Predictions of a model fitted to DFT for possibly hypothetical materials (not first-principles results):

1. BaTi0.5Ge0.5O3/Ca0.5Pb0.5TiO3 heterojunction on a (001) Ba0.5Sr0.5TiO3 substrate: an ML model of a dielectric-dependent hybrid + SOC (remark: this method failed a lab check) valence band discontinuity ΔE_v (positive if higher in the first layer) -1.21 eV
2. AgTaO3/KNb0.5Sb0.5O3 heterojunction on a (001) Ba0.5Sr0.5Sn0.5Ge0.5O3 substrate: an ML model of a dielectric-dependent hybrid + SOC (remark: this method failed a lab check) valence band discontinuity ΔE_v (positive if higher in the first layer) 0.86 eV
3. LaSc0.75In0.25O3/SrTiO3 heterojunction on a (001) LaScO3 substrate: an ML model of a dielectric-dependent hybrid + SOC (remark: this method failed a lab check) valence band discontinuity ΔE_v (positive if higher in the first layer) -0.44 eV
4. AgNbO3/SrSn0.25Ti0.75O3 on CaTiO3(001): an ML model of a dielectric-dependent hybrid + SOC (remark: this method failed a lab check) valence band discontinuity ΔE_v (positive if higher in the first layer) 1.19 eV
5. KTa0.5Nb0.5O3/PbZrO3 heterojunction on a (001) La0.5Y0.5ScO3 substrate: an ML model of a dielectric-dependent hybrid + SOC (remark: this method failed a lab check) valence band discontinuity ΔE_v (positive if higher in the first layer) -0.83 eV
6. NaSbO3/LaGaO3 on LaScO3(001): an ML model of a dielectric-dependent hybrid + SOC (remark: this method failed a lab check) valence band discontinuity ΔE_v (positive if higher in the first layer) -0.45 eV
7. KNbO3/Ba0.5Pb0.5TiO3 heterojunction on a (001) PbSnO3 substrate: an ML model of a dielectric-dependent hybrid + SOC (remark: this method failed a lab check) valence band discontinuity ΔE_v (positive if higher in the first layer) -0.43 eV
8. Ca0.5Pb0.5ZrO3/PbZr0.25Ti0.75O3 heterojunction on a (001) Ba0.5Sr0.5Zr0.75Hf0.25O3 substrate: an ML model of a dielectric-dependent hybrid + SOC (remark: this method failed a lab check) valence band discontinuity ΔE_v (positive if higher in the first layer) -0.03 eV
9. β-(Al0.125Ga0.875)2O3/β-Ga2O3 heterojunction on a (010) β-Al0.75In0.25GaO3 substrate: an ML model of a dielectric-dependent hybrid + SOC (remark: this method failed a lab check) valence band discontinuity ΔE_v (positive if higher in the first layer) 0.03 eV
10. BaSnO3/Ba0.5Ca0.5SnO3 on KSbO3(001): an ML model of a dielectric-dependent hybrid + SOC (remark: this method failed a lab check) valence band discontinuity ΔE_v (positive if higher in the first layer) 0.10 eV
11. Sr0.5Pb0.5HfO3/KTaO3 on Ba0.5Pb0.5Hf0.75Ti0.25O3(001): an ML model of a dielectric-dependent hybrid + SOC (remark: this method failed a lab check) valence band discontinuity ΔE_v (positive if higher in the first layer) 0.72 eV
12. BaSnO3/LaLuO3 heterojunction on a (001) Ba0.5Pb0.5HfO3 substrate: an ML model of a dielectric-dependent hybrid + SOC (remark: this method failed a lab check) valence band discontinuity ΔE_v (positive if higher in the first layer) -0.81 eV
13. SrSnO3/LaAl0.75Sc0.25O3 heterojunction on a (001) BaTiO3 substrate: an ML model of a dielectric-dependent hybrid + SOC (remark: this method failed a lab check) valence band discontinuity ΔE_v (positive if higher in the first layer) -0.75 eV
14. Ba0.5Ca0.5Zr0.5Hf0.5O3/SrSnO3 heterojunction on a (001) LaGaO3 substrate: an ML model of a dielectric-dependent hybrid + SOC (remark: this method failed a lab check) valence band discontinuity ΔE_v (positive if higher in the first layer) 0.36 eV
15. SrHf0.25Ti0.75O3/LaScO3 heterojunction on a (001) LSAT substrate: an ML model of a dielectric-dependent hybrid + SOC (remark: this method failed a lab check) valence band discontinuity ΔE_v (positive if higher in the first layer) -0.11 eV
16. BaSnO3/BaHf0.5Sn0.5O3 on LaScO3(001): an ML model of a dielectric-dependent hybrid + SOC (remark: this method failed a lab check) valence band discontinuity ΔE_v (positive if higher in the first layer) -0.06 eV
17. LaInO3/SrZrO3 heterojunction on a (001) LaScO3 substrate: an ML model of a dielectric-dependent hybrid + SOC (remark: this method failed a lab check) valence band discontinuity ΔE_v (positive if higher in the first layer) 0.74 eV
18. BaTiO3/PbHf0.25Ti0.75O3 heterojunction on a (001) KNbO3 substrate: an ML model of a dielectric-dependent hybrid + SOC (remark: this method failed a lab check) valence band discontinuity ΔE_v (positive if higher in the first layer) -0.74 eV
19. β-(In0.125Ga0.875)2O3/β-Al1.25In0.25Ga0.5O3 heterojunction on a (010) β-Ga2O3 substrate: an ML model of a dielectric-dependent hybrid + SOC (remark: this method failed a lab check) valence band discontinuity ΔE_v (positive if higher in the first layer) 0.10 eV
20. β-In0.25Ga1.75O3/β-Al1.25In0.25Ga0.5O3 on β-Al1.25In0.25Ga0.5O3(001): an ML model of a dielectric-dependent hybrid + SOC (remark: this method failed a lab check) valence band discontinuity ΔE_v (positive if higher in the first layer) 0.25 eV
21. BiAlO3/Ba0.5Ca0.5Sn0.25Ge0.75O3 on BiSc0.25In0.75O3(001): an ML model of a dielectric-dependent hybrid + SOC (remark: this method failed a lab check) valence band discontinuity ΔE_v (positive if higher in the first layer) 0.78 eV
22. Sr0.5Ca0.5SnO3/Ba0.5Ca0.5Hf0.25Ti0.75O3 heterojunction on a (001) LaAl0.75Sc0.25O3 substrate: an ML model of a dielectric-dependent hybrid + SOC (remark: this method failed a lab check) valence band discontinuity ΔE_v (positive if higher in the first layer) -0.75 eV
23. K0.5Ag0.5SbO3/PbZr0.5Hf0.5O3 heterojunction on a (001) YInO3 substrate: an ML model of a dielectric-dependent hybrid + SOC (remark: this method failed a lab check) valence band discontinuity ΔE_v (positive if higher in the first layer) -0.45 eV
24. β-Al1.25In0.5Ga0.25O3/β-ScGaO3 heterojunction on a (010) β-Al0.75Ga1.25O3 substrate: an ML model of a dielectric-dependent hybrid + SOC (remark: this method failed a lab check) valence band discontinuity ΔE_v (positive if higher in the first layer) -0.24 eV
25. Ba0.5Pb0.5Hf0.5Ti0.5O3/LaScO3 heterojunction on a (001) Sr0.5Ca0.5ZrO3 substrate: an ML model of a dielectric-dependent hybrid + SOC (remark: this method failed a lab check) valence band discontinuity ΔE_v (positive if higher in the first layer) 0.56 eV
26. PbHfO3/KNbO3 on KNbO3(001): an ML model of a dielectric-dependent hybrid + SOC (remark: this method failed a lab check) valence band discontinuity ΔE_v (positive if higher in the first layer) 0.70 eV
27. K0.5Na0.5TaO3/CaSnO3 heterojunction on a (001) K0.5Ag0.5TaO3 substrate: an ML model of a dielectric-dependent hybrid + SOC (remark: this method failed a lab check) valence band discontinuity ΔE_v (positive if higher in the first layer) 0.59 eV
28. SrSnO3/PbHf0.5Ti0.5O3 on AgTaO3(001): an ML model of a dielectric-dependent hybrid + SOC (remark: this method failed a lab check) valence band discontinuity ΔE_v (positive if higher in the first layer) -1.74 eV
29. β-Al0.5In0.25Ga1.25O3/β-Al0.75In0.25GaO3 on β-Ga2O3(010): an ML model of a dielectric-dependent hybrid + SOC (remark: this method failed a lab check) valence band discontinuity ΔE_v (positive if higher in the first layer) 0.08 eV
30. PbSnO3/CaSnO3 on Y0.5Bi0.5LuO3(001): an ML model of a dielectric-dependent hybrid + SOC (remark: this method failed a lab check) valence band discontinuity ΔE_v (positive if higher in the first layer) 1.15 eV
31. CaHfO3/Sr0.5Pb0.5Sn0.5Ti0.5O3 heterojunction on a (001) YAlS3 substrate: an ML model of a dielectric-dependent hybrid + SOC (remark: this method failed a lab check) valence band discontinuity ΔE_v (positive if higher in the first layer) -1.09 eV
32. PbTiO3/SrZrO3 heterojunction on a (001) SrHf0.5Sn0.5O3 substrate: an ML model of a dielectric-dependent hybrid + SOC (remark: this method failed a lab check) valence band discontinuity ΔE_v (positive if higher in the first layer) 1.54 eV